Estimates for ideal, clean interfaces

Task: estimate the estimated r2SCAN+rVV10 result for Nb3Sn(100) on an YRh2(100) substrate.
Answer: separation work 4.63 J m⁻²

Q: What does estimated r2SCAN+rVV10 give for TbHg(100) on a ZnAl2Te4(100) substrate (remark: this method failed a lab check: work of separation)?
A: The separation work is 1.7 J m⁻².

Task: estimate the estimated r2SCAN+rVV10 result for Ti2O(01-11) on an InGaN2(100) [wurtzite (11-20)] substrate (remark: this method failed a lab check: work of separation).
Answer: separation work 3.37 J m⁻²

Task: estimate the estimated r2SCAN+rVV10 result for WN(10-10) on a BaSnF6(11-20) substrate (remark: this method failed a lab check: work of separation).
Answer: separation work 0.56 J m⁻²

Task: estimate the estimated r2SCAN+rVV10 result for Ta3Al2C(110) on a CsPbF3(110) substrate (remark: this method failed a lab check: work of separation).
Answer: separation work 1.72 J m⁻²

Task: estimate the estimated r2SCAN+rVV10 result for Fd-3m Si(100) on P4/nmm SrTiN2(001).
Answer: separation work 2.5 J m⁻²

Task: estimate the estimated r2SCAN+rVV10 result for P3221 SiO2(10-10) on Fddd InOF(101).
Answer: separation work 2.4 J m⁻²

Task: estimate the estimated r2SCAN+rVV10 result for Cd(0001) bonded to SiO2(0001) (quartz structure) (remark: this method failed a lab check: a work of adhesion's change between two substrates).
Answer: ideal work of separation (W_sep) 0.23 J m⁻²